ML-r2SCAN+rVV10 with HSE06 band edges gives an antifluorite Rh2P (100)/orthorhombic BaB2Se6 (001) Schottky contact (remark: this method failed a lab check) an n-type SBH of 1.37 eV. ML-r2SCAN+rVV10 with HSE06 band edges predicts that a rhombohedral Ti8C5 (01-12)/half-Heusler NdPdBi (100) Schottky contact (remark: this method failed a lab check; 4f levels left out) has an n-type SBH of 0.24 eV. ML-r2SCAN+rVV10 with HSE06 band edges predicts that a tetragonal TaO2 (110)/monoclinic SrBi2O4 (100) Schottky contact (remark: this method failed a lab check) has an n-type SBH of 0.31 eV. ML-r2SCAN+rVV10 with HSE06 band edges gives Pnma Pd3B(010) on P-3m1 ZrSe2(0001) (remark: this method failed a lab check) an n-type SBH of 0.17 eV. ML-r2SCAN+rVV10 with HSE06 band edges gives a rhombohedral Bi (01-15)/c-BN (100) Schottky contact (remark: this method failed a lab check) an n-type SBH of 3.33 eV. ML-r2SCAN+rVV10 with HSE06 band edges predicts that a C49 ZrSi2 (010)/wurtz-stannite Cu2CdSiS4 (110) Schottky contact (remark: this method failed a lab check) has an n-type SBH of 0.88 eV. ML-r2SCAN+rVV10 with HSE06 band edges gives P63/mmc Zr2InN(0001) on P6/mmm Li3N(10-10) (remark: this method failed a lab check) an n-type SBH of 0.15 eV. ML-r2SCAN+rVV10 with HSE06 band edges gives a tetragonal TaP (101)/monoclinic Cu2GeSe3 (010) Schottky contact (remark: this method failed a lab check) an n-type SBH of -0.01 eV. ML-r2SCAN+rVV10 with HSE06 band edges predicts that a tetragonal WSi2 (001)/tetragonal BaSe3 (100) Schottky contact (remark: this method failed a lab check) has an n-type SBH of 1.01 eV. ML-r2SCAN+rVV10 with HSE06 band edges gives Pm-3m ErMg(100) on Fm-3m NaBr(100) (remark: this method failed a lab check; 4f levels left out) an n-type SBH of 0.38 eV. ML-r2SCAN+rVV10 with HSE06 band edges gives a rock-salt ThSe (100)/rhombohedral Sb2TeSe2 (0001) Schottky contact (remark: this method failed a lab check) an n-type SBH of -0.34 eV. ML-r2SCAN+rVV10 with HSE06 band edges gives a hexagonal BaAg5 (11-21)/rock-salt MgO (100) Schottky contact (remark: this method failed a lab check) an n-type SBH of 3.13 eV. ML-r2SCAN+rVV10 with HSE06 band edges predicts that a fcc Ag (111)/orthorhombic Ag2GeO3 (001) Schottky contact (remark: this method failed a lab check) has an n-type SBH of 0.21 eV. ML-r2SCAN+rVV10 with HSE06 band edges gives a cubic AuZn (110)/cubic ZnGa2O4 (110) Schottky contact (remark: this method failed a lab check) an n-type SBH of 0.95 eV. ML-r2SCAN+rVV10 with HSE06 band edges gives an orthorhombic Cu3Sn (021)/tetragonal AgGaS2 (101) Schottky contact (remark: this method failed a lab check) an n-type SBH of 0.95 eV. ML-r2SCAN+rVV10 with HSE06 band edges gives Fm-3m TaC(100) on P-3m1 CaCd2As2(0001) (remark: this method failed a lab check) an n-type SBH of 0.48 eV.